Machine-learning estimates, not calculations

ML-r²SCAN+rVV10 gives the B-terminated aluminum diboride (0001) (aluminium diboride structure)–magnesium(0001) interface (remark: this method has passed no lab check, and failed one on pairs that react) a work of separation of 2.9 J/m².

ML-r²SCAN+rVV10 predicts that Pnma PtSi(011) on Pnma Ca3SiO(110) (remark: this method failed a lab check: work of separation) has a work of separation of 2.1 J/m².

ML-r²SCAN+rVV10 gives P4/mmm FePt(100) on Fd-3m TiW(100) [bcc (100)] a work of separation of 5.2 J/m².

ML-r²SCAN+rVV10 predicts that cubic VFeSb(110) on cubic lead titanate (100) has a work of separation of 1.7 J/m².

ML-r²SCAN+rVV10 gives the diniobium carbide (0001) (anti-CdI2 structure)–tantalum(110) interface (remark: this method has passed no lab check, and failed one on pairs that react) a work of separation of 5.4 J/m².

ML-r²SCAN+rVV10 gives trigonal silicon ditelluride (01-11) on cubic Laves phase NdPt₂(100) a work of separation of 2.2 J/m².

ML-r²SCAN+rVV10 predicts that tetragonal titanium trialuminide (001) on orthorhombic sodium pentasulfide (011) (remark: this method failed a lab check: work of separation) has a work of separation of 2.4 J/m².

ML-r²SCAN+rVV10 gives fcc copper(111) on cubic hafnium nitride (100) a work of separation of 2.6 J/m².

ML-r²SCAN+rVV10 predicts that cubic gallium nitride (110) on cubic barium selenide (100) has a work of separation of 1.3 J/m².

ML-r²SCAN+rVV10 gives cubic Ir₃Ge₇(110) on rutile-type iridium oxide (100) a work of separation of 2.4 J/m².

ML-r²SCAN+rVV10 gives tetragonal TiAlN₂(001) [rock salt (100)] on cubic PdCu₃(110) a work of separation of 2.6 J/m².

ML-r²SCAN+rVV10 predicts that delafossite PtCoO₂(0001) on cubic rubidium chloride (100) (remark: this method failed a lab check: work of separation) has a work of separation of 0.9 J/m².

ML-r²SCAN+rVV10 gives CuAu-type NbIr(101) on orthorhombic Si₂CN₄(100) (remark: this method failed a lab check: work of separation) a work of separation of 2.2 J/m².

ML-r²SCAN+rVV10 predicts that rhombohedral trinickel diselenide (10-11) on orthorhombic Rb₂P₃(111) (remark: this method failed a lab check: work of separation) has a work of separation of 0.6 J/m².

ML-r²SCAN+rVV10 gives cubic LaRh₂(111) on body-centered cubic lithium(110) a work of separation of 1.8 J/m².

ML-r²SCAN+rVV10 predicts that hexagonal SrCuAs(0001) on cubic rubidium hexachlorotellurate (111) has a work of separation of 1.2 J/m².

ML-r²SCAN+rVV10 predicts that hexagonal potassium phosphide (10-10) on trigonal silica(10-10) has a work of separation of 1.7 J/m².

ML-r²SCAN+rVV10 predicts that α-Co₂Si(100) on tetragonal NbPd₃(001) has a work of separation of 5.1 J/m².

ML-r²SCAN+rVV10 predicts that cubic FeCo(110) on spinel zinc chromite (100) (remark: this method failed a lab check: work of separation) has a work of separation of 2.3 J/m².

ML-r²SCAN+rVV10 predicts that P21/m HfTe3(001) on F-43m GaAs(110) (remark: this method failed a lab check: work of separation) has a work of separation of 0.4 J/m².

ML-r²SCAN+rVV10 gives cubic MgAg(111) on hexagonal ruthenium(0001) a work of separation of 2.9 J/m².

ML-r²SCAN+rVV10 gives tetragonal CuAu(001) on pyrochlore bismuth ruthenate (100) a work of separation of 2 J/m².

ML-r²SCAN+rVV10 predicts that orthorhombic Ge₂ON₂(110) on orthorhombic germanium selenide (001) has a work of separation of 0.9 J/m².

ML-r²SCAN+rVV10 predicts that cubic potassium hexafluorosilicate (111) on silica(101) (P4₁2₁2) has a work of separation of 1.2 J/m².

ML-r²SCAN+rVV10 gives rhombohedral sodium yttrium sulfide (0001) on tetragonal copper indium diselenide (101) a work of separation of 0.4 J/m².

ML-r²SCAN+rVV10 predicts that orthorhombic CaAg(010) on orthorhombic platinum digermanide (110) has a work of separation of 1.9 J/m².

ML-r²SCAN+rVV10 gives cubic cesium hexachloroplatinate (110) on trigonal Mg₃Nb₆O₁₁(11-20) a work of separation of 1.5 J/m².

ML-r²SCAN+rVV10 gives Fm-3m Ag(111) on Fm-3m Al(110) a work of separation of 1.8 J/m².

ML-r²SCAN+rVV10 predicts that cubic antiperovskite Ca₃PN(100) on orthorhombic indium(I) bromide (010) has a work of separation of 1 J/m².

ML-r²SCAN+rVV10 gives P213 PdGa(100) on Pnma CoB(001) a work of separation of 3.7 J/m².

ML-r²SCAN+rVV10 gives cubic ruthenium aluminide (111) on pyrochlore bismuth ruthenate (111) a work of separation of 2.9 J/m².

ML-r²SCAN+rVV10 gives D8m pentatungsten trisilicide (101) on orthorhombic lanthanum gallate (110) (remark: this method failed a lab check: work of separation) a work of separation of 2.2 J/m².